ML-r2SCAN+rVV10 predicts that Ta2Si(112) (CuAl2 structure) covered by Ir(111) (remark: this method failed a lab check) has a work of separation W_sep of 5.3 J/m².